{"formula": "C12H15FN2O4", "sg": "C2", "case": "at 300 K", "xc": "ML-r²SCAN", "k_L (no isotope scattering) [W/mK]": 1.41}
{"formula": "monoclinic Cd2 In2 Te5", "sg": "P21, monoclinic", "xc": "ML-r2SCAN+rVV10, without spin-orbit coupling, over all directions", "m_e* [m₀]": 0.134}
{"formula": "monoclinic Al1 Cu2 Se3", "sg": "Cc, monoclinic", "xc": "ML-r²SCAN", "predicted energy band gap [eV]": 0.00}
{"formula": "Li2Ni30Zn8O39", "sg": "P4/mmm", "xc": "ML-r²SCAN", "predicted energy band gap [eV]": 1.97}
{"formula": "tetragonal Ag2 Au4 In1", "sg": "I4/mmm, tetragonal", "xc": "ML-r²SCAN", "bulk modulus B_0 [GPa]": 116}
{"formula": "triclinic C12H8CdN8S2", "sg": "P-1, triclinic", "xc": "ML-r2SCAN+rVV10", "m_e* [m₀]": 6.2}
{"formula": "rhombohedral PdCoO2(01-12)/hexagonal WN(10-10) stack", "xc": "ML-r2SCAN+rVV10", "remark": "this method failed a lab check", "interfacial work of separation [J m-2]": 2.15}
{"formula": "KNbO3/AgTaO3 on PrScO3(001)", "xc": "an ML model of a dielectric-dependent hybrid with spin–orbit coupling", "remark": "this method failed a lab check", "valence band offset E_v(first layer) − E_v(second layer) [eV]": -0.36}
{"formula": "Pt4ZnAl3", "sg": "I4/mmm", "xc": "ML-r²SCAN", "intraband plasma frequency [eV]": 6.90}
{"formula": "monoclinic dibarium titanate", "sg": "P21/c, monoclinic", "case": "substitutional carbon impurity at the oxygen site, in the growth that favours it most", "xc": "ML-r2SCAN with HSE06 band edges", "remark": "further charges may be stable", "midgap formation energy [eV]": 3.25}
{"formula": "cubic CaS(100) contacted by cubic CoSi2(111)", "xc": "ML-r2SCAN+rVV10 with HSE06 band edges", "remark": "this method failed a lab check", "electron Schottky barrier [eV]": 1.32}
{"formula": "cubic Be3 Mg1 Te4", "sg": "P-43m, cubic", "xc": "ML-r2SCAN+D4", "κ_L (avg., isotopically pure, 300 K, r2SCAN-BTE) [W/mK]": 24.6}
{"formula": "Yb3Ge5 on AlGaAs2(110)", "xc": "ML-r²SCAN", "interfacial energy per unit area (γ_int) [J m-2]": 0.09}
{"formula": "orthorhombic Mn1 O3 Sn2", "sg": "Amm2, orthorhombic", "xc": "ML-HSE06", "predicted energy band gap [eV]": 0.30}
{"formula": "cubic Mg4 Mo1 Ti1", "sg": "F-43m, cubic", "xc": "ML-r²SCAN", "predicted energy band gap [eV]": 0.00}
{"formula": "Sr3As6O6N8", "sg": "P-3", "case": "N on O's site", "xc": "ML-r2SCAN with HSE06 band edges", "remark": "further charges may be stable", "charge-state transition level (0/-1) referenced to the VBM [eV]": 1.45}
{"formula": "monoclinic Li2 Se3 Sn2", "sg": "C2/m, monoclinic", "case": "interstitial hydrogen", "xc": "an ML model of the study of a defect (r2SCAN, against HSE06's band edges)", "remark": "further charges may be stable", "E_form (mid-gap Fermi level, growth conditions favoring the defect) [eV]": 1.44}
{"formula": "Ni3Ge on InAs(110)", "xc": "ML-r²SCAN", "interfacial energy per unit area (γ_int) [J m-2]": 1.05}
{"formula": "PbZr0.25Hf0.75O3/SrZrO3 on SrSnO3(001)", "xc": "an ML model of a dielectric-dependent hybrid with spin–orbit coupling", "remark": "this method failed a lab check", "conduction band offset E_c(second layer) − E_c(first layer) [eV]": 1.32}
{"formula": "tetragonal Ba2 F2 Zn1(101)", "sg": "I4/mmm, tetragonal", "xc": "ML-r²SCAN", "workfunction [eV]": 2.16}
{"formula": "IrLa on amorphous ZrO2 with 7 O/nm² between them", "xc": "ML-r²SCAN", "remark": "a learned potential made the glass", "W_sep (unrelaxed) [J m-2]": 3.29}
{"formula": "rock-salt KF(100)/orthorhombic MgTi2O5(001) stack", "xc": "ML-r2SCAN+rVV10", "remark": "this method failed a lab check", "interfacial work of separation [J m-2]": 0.72}
{"formula": "Ga0.6875In0.3125Sb/In0.4375Al0.375Ga0.1875Sb heterojunction on InAs(110)", "xc": "ML-HSE06 with spin–orbit coupling", "remark": "this method failed a lab check", "conduction band offset E_c(second layer) − E_c(first layer) [eV]": 0.23}
{"formula": "Be3Ga4AlSi3BN12", "sg": "Pc", "xc": "ML-r²SCAN", "m_e* [m₀]": 0.38}